Values estimated by a neural network for known or invented materials (not calculations).

compound; space group; case; method; result
Mg3HfTa3N8; #166; -; ML-r2SCAN meta-GGA; minimum unscreened plasma frequency 2.85 eV
Ca2SrPbSe4; #10; -; ML-r2SCAN+rVV10 shifted to the HSE06 gap; limiting efficiency of a 0.5-micrometre-thick solar cell based on the direct absorption spectrum 3.7 %
SrMgPt; P4/nmm; -; ML-r2SCAN meta-GGA; lowest plasmon frequency 7.2 eV
Y3NbN4; #65; -; ML-r2SCAN meta-GGA; density of states at the Fermi level with spin-orbit coupling 0.255 per eV per atom
K4Mn15Ge21; #12; -; ML-r2SCAN meta-GGA; density of states at the Fermi energy 0.309 per eV per atom
K2Na14Zr3CO16; Immm; at 300 K; ML-r2SCAN meta-GGA; 100 × τ_4ph⁻¹/τ_total⁻¹ for heat-carrying modes 16.0
La2Nb15Ge2; R-3m; -; ML-r2SCAN meta-GGA; ε_2^inter(0.75 eV) 81
Y6TaTi6Pd14Au; #44; -; ML-r2SCAN meta-GGA; imaginary part of the dielectric constant at a wavelength of 633 nm 16.3